Surrogate-model predictions

With ML-r2SCAN, we obtain for the neutral $\mathrm{v_{Ti}}$ defect in Y$_{3}$TiIn$_{3}$Sn$_{2}$ in P$\bar{6}$2m (under titanium-rich conditions) a change in net magnetic moment of 1.62 μ_B.
With ML-r2SCAN, we obtain for TiIr$_{2}$ in C2/m a reflectivity for light of wavelength 633 nm of 58.0 %.
With ML-r2SCAN+U+rVV10, we obtain for Cr$_{2}$SF$_{4}$ in C2/m an average volume per atom of 14.0 A^3/atom.
Calculations on ZrCu$_{6}$Al$_{2}$ in P$\bar{3}$m1 with ML-r2SCAN yield a Young's modulus of 120 GPa.
With ML-r2SCAN, we obtain for Rb$_{2}$Mg$_{4}$O$_{7}$ in P$\bar{1}$ a density-of-states mass m$_{d}$* for holes of 8.4 m_0.
Calculations on InGaCo$_{5}$Ni$_{5}$ in Ibam with ML-r2SCAN yield a cohesive energy of 4.38 eV/atom.
Calculations on Sr3Zn2Ge3Te6As2 in R-3m with ML-r2SCAN+rVV10 shifted to the HSE06 gap yield a refractive index at a wavelength of 589 nm of 4.68.
Calculations on La$_{2}$Zn$_{9}$Cu$_{6}$Ag$_{2}$ in R$\bar{3}$m with ML-r2SCAN yield a spin-orbit-corrected formation energy per atom of -0.20 eV/atom.
With ML-r2SCAN, we obtain for Ba$_{2}$TiS$_{3}$(S$_{2}$) in P2$_{1}$2$_{1}$2$_{1}$ a Young's modulus of 50 GPa.
With ML-r2SCAN, we obtain for SrPdPtAu in Pmmm a width of the energy range where the principal components of Re ε differ in sign of 0.000 eV.
With ML-r2SCAN+U, we obtain for UWO$_{6}$ in R$\bar{3}$ a J$_{s}$ of 0.002 T.
With ML-r2SCAN, we obtain for Cu$_{2}$Pd$_{3}$Se$_{5}$ in R3m a largest principal plasma frequency of 2.72 eV.